compound	symmetry	functional	remark	result
La2N4Tb2Zr	P21	ML-DFT-r2SCAN	-	resistivity at 300 K 63 μΩ cm
non-crystalline 94.2HfO2·5.8Lu2O3	-	ML-r2SCAN+rVV10	a learned potential made the glass	formation energy -3.74 eV/atom